Crystal, Symmetry, Theory, Remark, Result
a-SnSiAsTe (atomic ratio Sn:Si:As:Te = 18:17:17:48), -, ML-r2SCAN+D3, a learned potential made the glass, estimated band gap E_g excluding band-tail states 1.2 eV
Y7Ta3TiB7, Cm, ML-r²SCAN, -, unscreened plasma frequency ω_p from the r²SCAN functional 2.1 eV